Approximate values from a learned model for materials that may not exist (not calculations)

Calculations on non-crystalline Ga–Ge–S (18 at.% Ga, 48 at.% Ge and 34 at.% S) with ML-r²SCAN (remark: a learned potential made the glass) yield a static relative permittivity of 18.3. With ML-r²SCAN, we obtain for amorphous Nb91P9 oxide (remark: a learned potential made the glass) a static relative permittivity of 21.7.